Estimates, from a fitted model

# ML-estimated lattice component of the thermal conductivity [W/(m K)]; ML-estimated volume per atom [Å³/atom]; ML-estimated Debye temperature [K]
Na₂SrGd₂Mg₅Bi₈: 1.30 30 169
Gd₀.₈₉Fe₄Sb₁₁.₂₇Bi₀.₇₅: 1.29 23 283
RuGe₀.₁Sb₂Te₀.₉: 1.33 24 237
CsIn₀.₃₁Al₀.₆₉Te₂: 0.52 40 119
Cs₂Se (No. 225): 0.91 46 110
Ba₃GaSb₃: 0.81 38 182
Ge0.21Sb2Te0.79Ru: 1.38 24 252
BTa2S2: 20.1 15.9 281
Li3CeSb2: 2.44 23 287
Pr₀.₉Fe₃.₇₆Rh₀.₂₄Sb₁₂ (No. 204): 1.20 22 294
EuPd₃C₀.₀₉₆B₀.₂₂₄ (No. 221): 2.34 16.7 222
Ag₀.₀₀₀₄Cu₀.₀₀₉₆Bi₂Se₂S (No. 166): 1.08 28 183
ScFe3B2: 19.6 10.6 575
As₆Cd₂Pr₃: 1.87 24 256
VFe0.95Sb0.98P0.02: 11.0 16.2 350
Mo₅P₀.₈B₂.₂: 12.1 12.1 496
Cd₂In₂S₅: 2.04 24 219
CdGa₂Mn: 2.63 17.3 295
Ag₀.₇₆Cu₀.₂₄InTe₂: 1.35 32 167
MnCd₂Bi₂: 0.95 26 126
Mn₃Ge₀.₁₆P₀.₈₄: 5.4 12.4 423
FeGe6Pd: 2.38 16.7 344
Ca5Ga2Sb6: 1.20 29 243
K₆FePd₃S₇: 1.38 25 215
Na₀.₈₄₆K₀.₀₅₄FeP: 5.9 16.9 373
LuPtIn: 3.40 21 200
ZrAgBiS₄ (No. 74): 0.98 23 207
AsSbTe₃: 0.69 30 166
Ta0.162Ba0.648CoSb: 2.00 23 249
Ca0.828Ba0.092Fe4As12.04: 3.61 17.0 401
MnNi1.05Pd0.7Sb: 2.21 15.1 225
Hf(Co3Ge2)2: 3.81 12.8 411